Surrogate-model predictions

With estimated r²SCAN+rVV10, we obtain for cubic MgAu(110)/orthorhombic LaRh(010) a W_sep of 1.55 J m⁻².
Calculations on bcc W(100)/thortveitite-type In2Si2O7(010) with estimated r²SCAN+rVV10 (remark: this method failed a lab check: work of separation) yield a W_sep of 3.19 J m⁻².
With estimated r²SCAN+rVV10, we obtain for Pnma PdSi(011) on Fm-3m TbAs(100) a W_sep of 1.43 J m⁻².
Calculations on tetragonal AgInS2(110)/orthorhombic BaPdS2(110) with estimated r²SCAN+rVV10 yield a W_sep of 0.63 J m⁻².
Calculations on Ag(001) bonded to Ga2O3(010) (β-gallia structure) with estimated r²SCAN+rVV10 (remark: this method failed a lab check: a work of adhesion's change between two substrates) yield a W_sep of 1.33 J m⁻².
With estimated r²SCAN+rVV10, we obtain for trigonal Ta2C(10-10)/orthorhombic BeSiN2(010) (remark: this method failed a lab check: work of separation) a W_sep of 3.38 J m⁻².
Calculations on orthorhombic SiS2(010)/orthorhombic SrSnO3(010) with estimated r²SCAN+rVV10 yield a W_sep of 0.34 J m⁻².
Calculations on orthorhombic AlGaN2(100) [wurtzite (11-20)]/antifluorite Na2O(110) with estimated r²SCAN+rVV10 yield a W_sep of 1.3 J m⁻².
Calculations on Pnnm FeSe2(010) on P-3m1 CaMg2Sb2(10-11) with estimated r²SCAN+rVV10 yield a W_sep of 0.51 J m⁻².
Calculations on WC-type ZrTe(11-20)/monoclinic CuAl(10-1) with estimated r²SCAN+rVV10 yield a W_sep of 1.79 J m⁻².
With estimated r²SCAN+rVV10, we obtain for Fm-3m Ir(100) on I4/mcm Pt3Ge(101) a W_sep of 4.36 J m⁻².
With estimated r²SCAN+rVV10, we obtain for tetragonal PaAs2(001)/monoclinic ZnV2O6(001) (remark: this method failed a lab check: work of separation) a W_sep of 1.23 J m⁻².